Predictions of a model fitted to DFT for possibly hypothetical materials (not simulated directly).

[ML-r²SCAN+rVV10] C₂₀H₂₀MnN₆O₁₀ [P1̄, triclinic]: hole effective mass = 26.0 m_0